Surrogate-model predictions

{"formula": "Zr3AlN(001)/CdF2(111) interface", "xc": "estimated r²SCAN+rVV10", "remark": "this method failed a lab check: work of separation", "work of separation [J/m²]": 2.21}
{"formula": "LiGa(111)/Cs(110) interface", "xc": "estimated r²SCAN+rVV10", "work of separation [J/m²]": 0.38}
{"formula": "Fe4N(111)/ZrGe2(010) interface", "xc": "estimated r²SCAN+rVV10", "work of separation [J/m²]": 3.84}
{"formula": "Sc2C(10-10)/ScAl3(111) interface", "xc": "estimated r²SCAN+rVV10", "work of separation [J/m²]": 1.95}